Values estimated by a neural network for possibly hypothetical materials

When a (001) slab of Hf4InN2 (Cmcm) is calculated with ML-r2SCAN, the vacuum work function is 3.71 eV.

When glassy indium hafnium oxide (Hf/(In+Hf) = 0.04) is calculated with ML-r2SCAN+rVV10 (remark: a learned potential made the glass), the energy of formation from the elements is -1.87 eV/atom.

When Fm-3m Pt(100) on I41/amd Mo2N(101) is calculated with ML-r2SCAN+rVV10 (remark: this method failed a lab check), the work of interfacial separation is 5.49 J/m^2.

When In0.6875Ga0.3125As0.6875Sb0.3125/In0.4375Ga0.5625Sb on GaSb(001) is calculated with ML-HSE06+SOC (remark: this method failed a lab check), the conduction band lineup (In0.4375Ga0.5625Sb measured from In0.6875Ga0.3125As0.6875Sb0.3125) is 0.63 eV.

We ran ML-r2SCAN+rVV10 on C7H7CaNO6 (C2/c) and found that its isotope-pure κ_ph at room temperature, averaged over directions (BTE, r2SCAN) is 1.88 W/m-K.

When the (111) surface of Ti4CoSb2 (I4/mcm) is calculated with ML-r2SCAN, the γ_surf is 1.32 J/m^2.

When an YCuO2 (11-22)/CaCN2 (11-20) stack is calculated with ML-r2SCAN+rVV10 with HSE06 band edges, the valence band lineup (YCuO2 measured from CaCN2) is 0.43 eV.

When the (20-21) surface of FeSi3Ag4Te5Pd (P-6c2) is calculated with ML-r2SCAN, the γ_surf is 0.35 J/m^2.

We ran ML-r2SCAN on a (10-14) slab of Sc2Ga2N (R-3m) and found that its vacuum work function is 3.51 eV.

When amorphous Sn41Si38Hf21 oxynitride with 21% N is calculated with ML-r2SCAN+rVV10 (remark: a learned potential made the glass), the modulus of elasticity in tension is 106 GPa.

We ran ML-r2SCAN on Cs6La2Si2SO9 (P2_1/c) and found that its hole effective mass is 5.8 mₑ.

When Pbam PbZrO3(011) on Pm-3n Nb3Ge(100) is calculated with ML-r2SCAN+rVV10 (remark: this method failed a lab check), the work of interfacial separation is 2.50 J/m^2.